Surrogate-model predictions for possibly hypothetical materials (not first-principles results):

With ML-r2SCAN+SOC, we obtain for rhombohedral Rb4ZnBr6 in R-3c, #167 a r2SCAN E_g w/ SOC of 3.98 eV. With ML-r2SCAN+SOC, we obtain for orthorhombic Ba2MnAs2 in Ibam, #72 a r2SCAN E_g w/ SOC of 0.92 eV. Calculations on orthorhombic Cs3AcPb3SBr10 in Pnma, #62 with ML-r2SCAN+SOC yield a r2SCAN E_g w/ SOC of 2.08 eV. With ML-r2SCAN+SOC, we obtain for orthorhombic Ag2CuI2Cl in Cmc21, #36 a r2SCAN E_g w/ SOC of 1.31 eV. Calculations on hexagonal BaZnOTe in P63mc, #186 with ML-r2SCAN+SOC yield a r2SCAN E_g w/ SOC of 2.28 eV. Calculations on orthorhombic sodium cyanide in Pnma, #62 with ML-r2SCAN+SOC yield a r2SCAN E_g w/ SOC of 6.03 eV. With ML-r2SCAN+SOC, we obtain for trigonal lithium zirconium nitride in P-3m1, #164 a r2SCAN E_g w/ SOC of 2.13 eV. With ML-r2SCAN+SOC, we obtain for trigonal Li2CaSe2 in P-3m1, #164 a r2SCAN E_g w/ SOC of 3.23 eV. With ML-r2SCAN+SOC, we obtain for monoclinic C10H20O2 in P21, #4 a r2SCAN E_g w/ SOC of 6.05 eV. Calculations on CsNaS in P4/nmm with ML-r2SCAN+SOC yield a r2SCAN E_g w/ SOC of 3.08 eV. Calculations on orthorhombic Pr3NbO4S3 in Pna21, #33 with ML-r2SCAN+SOC (remark: 4f levels left out) yield a r2SCAN E_g w/ SOC of 2.61 eV. With ML-r2SCAN+SOC, we obtain for Rb2ZnHgF6 in Fm-3m a r2SCAN E_g w/ SOC of 2.17 eV. With ML-r2SCAN+SOC, we obtain for tetragonal Li2ZnSnSe4 in I-42m, #121 a r2SCAN E_g w/ SOC of 1.62 eV. Calculations on monoclinic FrAg2NiSe2 in C2/m, #12 with ML-r2SCAN+SOC yield a r2SCAN E_g w/ SOC of 0.47 eV. Calculations on triclinic C27H41NO8Se in P1, #1 with ML-r2SCAN+SOC yield a r2SCAN E_g w/ SOC of 3.70 eV. Calculations on SrHg2F6 in P-31m with ML-r2SCAN+SOC yield a r2SCAN E_g w/ SOC of 2.63 eV.